Surrogate-model predictions

The Na_i–Ca_Ge center in argutite (GeO2) was studied in ML-HSE06, where its binding energy Eb (energy cost of separating the pair) for (Ca_Ge-Na_i)^× from Ca_Ge′ + Na_i^• equals 0.77 eV. Within ML-HSE06, the v_Te–Br_Te center in zinc-blende CdTe is found to have a binding energy Eb (energy cost of separating the pair) for neutral pair from neutral constituents of 0.28 eV.